Task: estimate the ML-HSE06 + spin-orbit coupling result for the junction between GaAs and Al$_{0.375}$Ga$_{0.625}$P$_{0.6875}$Sb$_{0.3125}$ (substrate: GaAs(110)) (remark: this method failed a lab check).
Answer: CBM of Al$_{0.375}$Ga$_{0.625}$P$_{0.6875}$Sb$_{0.3125}$ relative to GaAs 0.20 eV

Q: What does ML-r2SCAN+rVV10 give for an Al (110) contact to monolayer BiOCl?
A: The work per unit area to rigidly separate the interface is 0.34 J/m2.

Task: estimate the ML-HSE result for TiTeS (P2/m, No. 10).
Answer: predicted band gap 0.00 eV

Q: What does ML-r2SCAN+rVV10 give for amorphous GePTeSe (atomic ratio Ge:P:Te:Se = 7:19:53:21) (remark: a learned potential made the glass)?
A: The modulus of elasticity is 18.2 GPa.